Neural-network predictions for possibly hypothetical materials

[ML-r2SCAN+rVV10 with HSE06 band edges] ML HfSe2 contacted by Ni(111) (remark: this method failed a lab check): electron barrier = 0.23 eV
[ML-DFT (r2SCAN)] Al3Pt on amorphous HfSiO4 (remark: a learned potential made the glass): unrelaxed work of separation = 1.32 J/m²
[ML-r2SCAN with HSE06 band edges] BAs(110)–LaGa2 interface (remark: this method failed a lab check): electron barrier = 1.53 eV
[ML-hybrid DFT (HSE06)] BaMg3(CO3)4 (R32, no. 155), Cr dopant on a Mg site (remark: further charges may be stable): transition level above valence band (0/-1) = 5.76 eV
[ML-r2SCAN+rVV10] BaV2STe2 (001) surface (P4/mmm, no. 123): work function = 1.57 eV
[ML-DFT (r2SCAN)] Ga6SnGe2SeS2 (P21, no. 4): mean lattice thermal conductivity with one isotope of each element at 300 K by the Boltzmann equation in r2SCAN = 7.0 W/(m K)
[ML-DFT (LDA)] Er3Mg7Mn9In4Rh (Pmmm), (100) surface: work function = 4.07 eV
[ML-r2SCAN+U] Tl2CuClO2 (001) surface (F222, no. 22): ionization potential = 5.06 eV
[ML-r2SCAN+rVV10 with HSE06 band edges] Ba3P4(010) [Fdd2] on an InP(100) [F-43m] substrate, fit 2: valence offset (film less substrate) = 0.39 eV
[ML-r2SCAN+rVV10] KNd2GaN4 (Cmcm, no. 63), neutral vacancy on the N sublattice, N-rich growth conditions: formation energy = 0.12 eV
[an ML model of a learned potential] a-Si–Sb–Se (5 at.% Si, 23 at.% Sb and 72 at.% Se): density = 4.73 g/cm³
[ML-DFT (r2SCAN)] Y2Ni3RhAs4 (P-4m2, no. 115): bulk modulus = 137 GPa
[ML-r2SCAN+rVV10] Rb2Zn3SiP4 (Cm): predicted band gap = 0.34 eV
[ML-r2SCAN+rVV10] CsCdAsBr6 (P312, no. 149): hole mass = 12.8 m_e
[ML-DFT (r2SCAN)] CsLi2Ag3Bi2 (01-12) surface (R-3m, no. 166): adsorption energy of CO by r2SCAN = -0.48 eV
[ML-hybrid DFT (HSE06)] La2Pd2O5 (P42/m, no. 84), Zr dopant on a La site (remark: further charges may be stable): transition level above valence band (+1/0) = 2.29 eV
[ML-r2SCAN+rVV10 with HSE06 band edges] AgI(100) [F-43m] with a HoAs(100) [Fm-3m] overlayer (remark: this method failed a lab check; 4f levels left out): electron barrier = 0.94 eV
[ML-DFT (r2SCAN)] Li2Y3Au3 (11-22) surface (P63/mcm, no. 193): work function = 3.24 eV
[ML-hybrid DFT (HSE06)] ScIn3O3 (Cm, no. 8): predicted band gap = 0.00 eV
[ML-DFT (r2SCAN)] Th9Te2 (Cmc21): shear modulus = 28.9 GPa
[ML-r2SCAN with HSE06 band edges] F-terminated diamond(111)–NbB interface (remark: this method failed a lab check): electron barrier = 0.83 eV
[ML-HSE06+SOC] Al0.8125Ga0.1875As0.4375P0.5625/In0.3125Al0.1875Ga0.5P interface grown on GaAs(001) (remark: this method failed a lab check): hole barrier from the first layer into the second = -0.11 eV
[ML-r2SCAN+rVV10] R-3 TiNb3O6(11-20) on Fddd BaAu2P4(001) (remark: this method failed a lab check): work of separation = 1.01 J/m²
[an ML model of a dielectric-dependent hybrid+SOC] β-Ga0.75Al1.25O3/β-Al0.75In0.5Ga0.75O3 interface grown on β-Ga2O3(−201) (remark: this method failed a lab check): hole barrier from the first layer into the second = -0.57 eV